Compound, Space group, System, Functional, Work function [eV]
Hf4Ni3P8, P-4m2, (201) surface, ML-r2SCAN+rVV10, 4.57